BaLaGeTe3 (space group P21/c, no. 14); ML-r2SCAN+rVV10; density: 5.66 g/cm³
Cs3LaAlGa2P5 (space group P-1, no. 2); ML-r2SCAN+rVV10; density: 4.12 g/cm³